Estimates for ideal, clean interfaces

At the estimated r2SCAN+rVV10 level, cubic NiAl(111) on 413 MAX phase AlTi4N3(0001) shows a work of separation W_sep of 4.6 J/m². At the estimated r2SCAN+rVV10 level, tetragonal TiGa3(101) on hexagonal WS2(0001) (remark: this method failed a lab check: work of separation) shows a work of separation W_sep of 0.47 J/m². According to estimated r2SCAN+rVV10, hexagonal MoN(10-10) on bcc Ta(110) has a work of separation W_sep of 5.37 J/m². According to estimated r2SCAN+rVV10, bcc Nb(110) on cubic V3Sb(110) has a work of separation W_sep of 4.67 J/m². At the estimated r2SCAN+rVV10 level, tetragonal NbPd3(101) on tetragonal CdSnAs2(110) (remark: this method failed a lab check: work of separation) shows a work of separation W_sep of 2.63 J/m². At the estimated r2SCAN+rVV10 level, hexagonal V2AlC(0001) on hexagonal Cd(0001) shows a work of separation W_sep of 3.1 J/m². At the estimated r2SCAN+rVV10 level, cubic YH2(111) on orthorhombic ZrGe2(010) shows a work of separation W_sep of 2.38 J/m². At the estimated r2SCAN+rVV10 level, monoclinic Nb2Se3(10-1) on cubic TiPtGe(110) (remark: this method failed a lab check: work of separation) shows a work of separation W_sep of 1.35 J/m². At the estimated r2SCAN+rVV10 level, C15 YNi2(111) on trigonal CaSb2O6(11-20) (remark: this method failed a lab check: work of separation) shows a work of separation W_sep of 4.23 J/m². According to estimated r2SCAN+rVV10, antifluorite Mg2Si(111) on hexagonal WSe2(0001) has a work of separation W_sep of 0.48 J/m². According to estimated r2SCAN+rVV10, NiAs-type RhTe(10-10) on orthorhombic BaAu2P4(001) (remark: this method failed a lab check: work of separation) has a work of separation W_sep of 0.87 J/m². According to estimated r2SCAN+rVV10, Cmcm InI(010) on P42/mnm Bi2MgO6(110) has a work of separation W_sep of 1.77 J/m². According to estimated r2SCAN+rVV10, cubic KCl(100) on rhombohedral AgScO2(01-12) has a work of separation W_sep of 0.45 J/m². According to estimated r2SCAN+rVV10, hexagonal CuScO2(10-10) on trigonal SnSe2(0001) has a work of separation W_sep of 0.4 J/m². According to estimated r2SCAN+rVV10, Pa-3 PdSb2(111) on I4122 CdAs2(100) (remark: this method failed a lab check: work of separation) has a work of separation W_sep of 1.65 J/m². According to estimated r2SCAN+rVV10, P-6m2 MoP(10-10) on R-3c AlF3(01-12) (remark: this method failed a lab check: work of separation) has a work of separation W_sep of 0.28 J/m². At the estimated r2SCAN+rVV10 level, orthorhombic SrZnO2(001) on CaFe2O4-type SrY2O4(100) shows a work of separation W_sep of 1 J/m². According to estimated r2SCAN+rVV10, tetragonal TiSb2(101) on hexagonal Pt2Ge(10-10) has a work of separation W_sep of 2.48 J/m². At the estimated r2SCAN+rVV10 level, a Sr(111) coating on C(111) (diamond type) (remark: this method failed its lab check) shows a work of separation W_sep of 1.36 J/m². At the estimated r2SCAN+rVV10 level, hexagonal Ti5Si3(0001) on hexagonal Zr(10-11) shows a work of separation W_sep of 3.55 J/m². At the estimated r2SCAN+rVV10 level, rhombohedral TlSbTe2(01-12) on cubic Ge(111) shows a work of separation W_sep of 1.07 J/m². According to estimated r2SCAN+rVV10, Im-3m Nb(110) on Aem2 Bi2TeO5(100) (remark: this method failed a lab check: work of separation) has a work of separation W_sep of 3.41 J/m². At the estimated r2SCAN+rVV10 level, hexagonal YCu5(0001) on trigonal TiS2(0001) (remark: this method failed a lab check: work of separation) shows a work of separation W_sep of 2.09 J/m². At the estimated r2SCAN+rVV10 level, Pt3Sn(111) on Ta-ended Ta2B(001) (CuAl2 structure) (remark: this method has passed no lab check, and failed one on pairs that react) shows a work of separation W_sep of 4.79 J/m². According to estimated r2SCAN+rVV10, a Zn(0001) coating on rhenium diboride-type ReB2(11−20) (remark: this method has passed no lab check, and failed one on pairs that react) has a work of separation W_sep of 2.83 J/m². According to estimated r2SCAN+rVV10, cubic InSb(100) on tetragonal Ca4Sb2O(001) has a work of separation W_sep of 0.7 J/m². According to estimated r2SCAN+rVV10, a TiN(001) coating on TiAl-terminated antiperovskite-type Ti3AlN(111) (remark: this method has passed no lab check, and failed one on pairs that react) has a work of separation W_sep of 2.71 J/m². At the estimated r2SCAN+rVV10 level, Fd-3m SrPd2(111) on Pm-3m YB6(111) shows a work of separation W_sep of 2.14 J/m². According to estimated r2SCAN+rVV10, cubic Sc3InN(110) on chalcopyrite AgAlTe2(110) (remark: this method failed a lab check: work of separation) has a work of separation W_sep of 2.08 J/m². According to estimated r2SCAN+rVV10, a CuPd(110) coating on scheelite-type PbWO4(001) (remark: this method failed a lab check: a work of adhesion's change between two substrates) has a work of separation W_sep of 0.9 J/m². According to estimated r2SCAN+rVV10, cubic TmMg(110) on hexagonal NiSb(10-10) has a work of separation W_sep of 2.71 J/m². According to estimated r2SCAN+rVV10, bcc Cs(110) on zinc-blende AlSb(110) (remark: this method failed a lab check: work of separation) has a work of separation W_sep of 0.74 J/m².